Values estimated by a neural network for real and hypothetical materials (not simulated directly)

orthorhombic nickel(II) pyrophosphate (Ni2P2O7) [Pnma], (101) surface | ML-DFT-r2SCAN | surface energy 0.81 J/m²
Al-terminated 211 MAX-structured V2AlC(0001) with a Ti(0001) overlayer | ML-r²SCAN+rVV10 (remark: this method failed a lab check) | work of separation 4.05 J/m²